# Machine-learning estimates for known or invented materials (not first-principles results)

compound	space group	case	functional	result
Y4Sn3Bi9Pd3	Cmm2, no. 35	-	ML-r2SCAN+rVV10	SOC-corrected formation energy -0.50 eV/atom
Ca2AuRh3	Fmmm, no. 69	-	ML-r2SCAN	spectral reflectance R(λ) at 650 nm 58.4 %
KNa3Li2P2	Pm, no. 6	-	ML-r2SCAN	electron density-of-states effective mass 0.206 m₀
Zr2Ga	Fd-3m, no. 227	-	ML-r2SCAN	visible transmittance T_vis at a film thickness of 10 nm 22.2 %
C14H8Mn2N12W	P-1	-	ML-r2SCAN+rVV10	ΔE(VB1–VB2) 0.063 eV
CaCe2FeS5	I4/mcm, no. 140	-	ML-r2SCAN	VB1–VB2 splitting in the spin channel of the VBM 0.001 eV
SrCaZrSn2O8	C2/m, no. 12	at 300 K	ML-r2SCAN	phonon thermal conductivity parallel to c 3.49 W/(m·K)
Mg14ScTi3Ir12Pd6	P6_3/mmc, no. 194	-	ML-r2SCAN	spectral reflectance R(λ) at 550 nm 56.6 %